Surrogate-model predictions

Th (110)/YCu₅ (0001) interface
functional: ML-predicted r2SCAN+rVV10
work of separation: 2.56 J m⁻²

SrNbO₃ (010)/CuAl (001) interface
functional: ML-predicted r2SCAN+rVV10
work of separation: 2.25 J m⁻²

Sc (0001) coating on Ta-terminated tungsten carbide-structured TaN (10−12)
functional: ML-predicted r2SCAN+rVV10
remark: this method has passed no lab check, and failed one on pairs that react
work of separation: 3.41 J m⁻²

P6322 Ni3N(0001) on Fm-3m ZrC(100)
functional: ML-predicted r2SCAN+rVV10
work of separation: 3.39 J m⁻²

Cu (111)/OsP₂ (010) interface
functional: ML-predicted r2SCAN+rVV10
remark: this method failed a lab check: work of separation
work of separation: 2.7 J m⁻²

PdCoO₂ (01-15)/Ni₃Se₂ (10-11) interface
functional: ML-predicted r2SCAN+rVV10
work of separation: 1.69 J m⁻²

Pm-3m NbRh3(111) on P3121 AlPO4(10-10)
functional: ML-predicted r2SCAN+rVV10
remark: this method failed a lab check: work of separation
work of separation: 1.03 J m⁻²

tetragonal MoO₂ (101)/YZn (111) interface
functional: ML-predicted r2SCAN+rVV10
work of separation: 3.01 J m⁻²

Pnma ZrPtGe(001) on P21/m PbTi3O7(001)
functional: ML-predicted r2SCAN+rVV10
remark: this method failed a lab check: work of separation
work of separation: 2.06 J m⁻²

TiAl (101)/Zr₂InN (0001) interface
functional: ML-predicted r2SCAN+rVV10
work of separation: 3.85 J m⁻²

PbS (110)/NdOBr (001) interface
functional: ML-predicted r2SCAN+rVV10
work of separation: 0.32 J m⁻²

ZrGe₂ (010)/V (100) interface
functional: ML-predicted r2SCAN+rVV10
work of separation: 3.94 J m⁻²

TiN (001) coating on MoSi₂ (101)
functional: ML-predicted r2SCAN+rVV10
remark: this method has passed no lab check, and failed one on pairs that react
work of separation: 1.89 J m⁻²

Ru (10-10)/TaN (10-10) [P-62m] interface
functional: ML-predicted r2SCAN+rVV10
work of separation: 4.65 J m⁻²

C2/m As2Te3(201) on Immm K2PtS2(011)
functional: ML-predicted r2SCAN+rVV10
work of separation: 0.27 J m⁻²

Ta₃Al₂C (100)/ferroelectric orthorhombic ZrO₂ (100) interface
functional: ML-predicted r2SCAN+rVV10
remark: this method failed a lab check: work of separation
work of separation: 2.39 J m⁻²

Fm-3m KCl(100) on P3121 BeF2(10-11)
functional: ML-predicted r2SCAN+rVV10
work of separation: 0.44 J m⁻²

CuAl₂ (101)/As₂Te₃ (001) interface
functional: ML-predicted r2SCAN+rVV10
remark: this method failed a lab check: work of separation
work of separation: 0.95 J m⁻²

LaGa₂ (0001)/MgPd (111) interface
functional: ML-predicted r2SCAN+rVV10
work of separation: 2.94 J m⁻²

Pm-3m Ni3Ge(100) on Fd-3m Bi2Ru2O7(100)
functional: ML-predicted r2SCAN+rVV10
work of separation: 2.45 J m⁻²

RbN₃ (001)/tetragonal GeO₂ (100) interface
functional: ML-predicted r2SCAN+rVV10
work of separation: 0.68 J m⁻²

Pr₂O₂S (0001)/BaH₂ (001) interface
functional: ML-predicted r2SCAN+rVV10
work of separation: 0.88 J m⁻²

Fm-3m Co(111) on R-3c IrF3(0001)
functional: ML-predicted r2SCAN+rVV10
remark: this method failed a lab check: work of separation
work of separation: 2.06 J m⁻²

Rb₂S (111)/PdF₄ (100) interface
functional: ML-predicted r2SCAN+rVV10
work of separation: 2.07 J m⁻²